Properties predicted by machine learning for real and hypothetical materials:

Calculations on Au$_{7}$RhSe$_{8}$ [P$\bar{4}$] with ML-DFT-r2SCAN yield an estimated energy gap of 0.00 eV.

Calculations on Ag3NbS4 [I-42m] with ML-r2SCAN+rVV10 yield an estimated energy gap of 1.29 eV.

Calculations on Li3UPu2S6 [C2/m] with ML-DFT-r2SCAN yield an estimated energy gap of 0.00 eV.

With ML-r2SCAN+U, we obtain for Mn$_{3}$Ru$_{2}$O$_{10}$ [P4$_{2}$/mnm] an estimated energy gap of 0.00 eV.

With ML-r2SCAN+rVV10, we obtain for TlCdCo$_{3}$S$_{7}$ [P6$_{3}$/mmc] an estimated energy gap of 0.26 eV.

With ML-DFT-r2SCAN, we obtain for ZnCrAg2Pd12 [P4/mmm] an estimated energy gap of 0.00 eV.

Calculations on ScAl$_{2}$TiCo$_{2}$ [Ibam] with ML-DFT-r2SCAN yield an estimated energy gap of 0.00 eV.

With ML-r2SCAN+rVV10, we obtain for Na$_{2}$NpBr$_{6}$ [P4$_{2}$/mnm] an estimated energy gap of 1.57 eV.